Estimates, from a fitted model

For each compound: ML-estimated thermal conductivity k [W/(m K)]; ML-estimated highest phonon frequency [cm-1]; ML-estimated volume modulus [GPa]; ML-estimated Debye temperature Θ_D [K]
Nb2 S5: 3.04, 490, 46, 293
Mg2Ge0.08Si0.92: 4.94, 280, 55, 569
Y0.99Nd0.01VO4: 9.4, 890, 130, 473
AgBi0.25In0.75SO: 0.77, 510, 74, 223
BaNaAs: 1.36, 180, 34, 228
Cr2 Fe1 Se4 Te4 V3: 1.54, 310, 53, 219
As1 Co1 Ti1: 10.1, 330, 170, 482
Ti0.03Ge0.97S2 (P3_121): 3.00, 450, 23, 246
F12 Nb2 Sr1: 1.24, 730, 24, 271
Mn2 S8 Si3: 2.88, 600, 34, 291
Ag9 Cs1 S5: 0.240, 290, 50, 162
PdCl4: 3.26, 430, 16, 166
Ge1 Hf6 Sb2: 8.8, 240, 120, 247
Sc0.9Yb1.1Si2O7: 4.70, 1100, 160, 550
Cu3NbS3.12Se0.88: 2.98, 430, 44, 283
In1 Pd1 Yb2: 19.9, 150, 62, 175
Br4 Pt1: 1.39, 250, 16, 126
Bi1 Cl2 Cu1 Se1 (Cmcm): 0.82, 260, 41, 191
Y4Pd1.55Mg0.45: 1.31, 190, 60, 197
Ga2GeO5 (Pnnm): 4.87, 960, 130, 528
As1 Cd1 Ti1: 3.34, 280, 90, 272
PS3: 3.54, 620, 10, 204
Ce3C0.2In0.8N0.92: 2.34, 390, 73, 236
Al1 Rh1 Sb1: 42.4, 280, 130, 312